| Compound | Symmetry | Theory | R2SCAN gap with the coupling [eV] |
|---|---|---|---|
| RbNaV2O6 | C2/c | ML-r2SCAN with spin–orbit coupling | 3.49 |